Surrogate-model predictions

TaN-ended ditantalum nitride (11−21)/nickel monoaluminide (110) interface by ML-estimated r2SCAN+rVV10 (remark: this method has passed no lab check, and failed one on pairs that react) => ideal work of separation 3.42 J/m^2
TaNi2(001) [I4/mmm] on TbNiSb(110) [F-43m] by ML-estimated r2SCAN+rVV10 (remark: this method failed a lab check: work of separation) => ideal work of separation 2.94 J/m^2
silver(100) [Fm-3m] on strontium zinc oxide (100) [Pnma] by ML-estimated r2SCAN+rVV10 (remark: this method failed a lab check: work of separation) => ideal work of separation 0.7 J/m^2
graphite-type carbon(0001)/nickel(111) interface by ML-estimated r2SCAN+rVV10 (remark: this method failed its lab check) => ideal work of separation 0.42 J/m^2
P63/mmc Nb4AlC3(0001) on Pnma Cr3C(001) by ML-estimated r2SCAN+rVV10 => ideal work of separation 5.39 J/m^2
C2/m TaTe2(20-1) on Fm-3m PtIn2(110) by ML-estimated r2SCAN+rVV10 => ideal work of separation 0.84 J/m^2
R-3m B6O(10-11) on P4bm Ba2TiSi2O8(100) by ML-estimated r2SCAN+rVV10 => ideal work of separation 1.75 J/m^2
magnesium(0001) [P63/mmc] on LaAsTe(001) [Pnma] by ML-estimated r2SCAN+rVV10 (remark: this method failed a lab check: work of separation) => ideal work of separation 0.85 J/m^2
P4/nmm TaMoN(001) on Pm-3m YMg(100) by ML-estimated r2SCAN+rVV10 => ideal work of separation 1.96 J/m^2
aluminum(100) [Fm-3m] on bismuth indate (110) [Pna21] by ML-estimated r2SCAN+rVV10 (remark: this method failed a lab check: work of separation) => ideal work of separation 1.06 J/m^2
I4/mcm BaTe2(100) on I4/mmm Ba4As2O(110) by ML-estimated r2SCAN+rVV10 => ideal work of separation 0.85 J/m^2
lead fluoride (110)/ruthenium aluminide (110) interface by ML-estimated r2SCAN+rVV10 (remark: this method failed a lab check: a work of adhesion's change between two substrates) => ideal work of separation 0.84 J/m^2